non-crystalline Si19.4Hf12.3Al7.9O30.2N30.2
functional: ML-r²SCAN+rVV10
remark: a learned potential made the glass
dens.: 5.34 g/cm^3

non-crystalline tantalum-zirconium-silicon-phosphorus (14 at.% Ta, 12 at.% Zr, 57 at.% Si and 17 at.% P)
functional: ML-r2SCAN
remark: a learned potential made the glass
dens.: 6.07 g/cm^3